To the reader: each result here is what a machine-learned model estimates the named functional would give, not a calculation or measurement. Some random noise has been added.

For a pair made of substitutional As on the O site and substitutional Sb on the O site (AsO–SbO) in α-quartz GeO2 (P3121, #152), ML-estimated HSE06 hybrid DFT gives the binding energy (positive if they attract) (between neutral defects) as 0.89 eV.
Q: What is the ML-estimated HSE06 hybrid DFT binding energy for neutral defects (positive means attraction) for a Sc–N defect pair (Sc(i)–N(i)) in ZnTe (zinc telluride)? A: 4.0 eV.
The binding energy Eb (neutral pair from neutral constituents, positive = bound) for Sr incorporated on the B sublattice complexed with Mn in an interstitial position in c-boron nitride, according to ML-estimated HSE06 hybrid DFT, is about 5.4 eV.
Entry for an interface holding 2.6 atoms/nm² of fluorine between Ta (110) and YAlO3 (100) (orthorhombic perovskite type) (remark: not checked against measurements): ML-estimated r2SCAN meta-GGA relaxed interfacial work of separation = about 1.79 J m-2.
The ML-estimated r²SCAN+rVV10 functional places the relaxed work of separation (cost per unit area of detaching the film, with the impurity on the more favourable face) for ZnO (10-10) (wurtzite type) coated with Cu (001), with an amount of chlorine equivalent to 1/2 ML at the boundary (remark: this method failed a lab check: a work of adhesion's change between two substrates) at 0.57 J m-2.
In the ML-estimated r2SCAN meta-GGA description of Ba (bcc) on Si (100) with an extra nickel atom between lattice sites at the interface (remark: an idealized interface), the interfacial segregation energy (energy at the preferred interface site, taking the semiconductor interior as zero) is -1.1 eV.
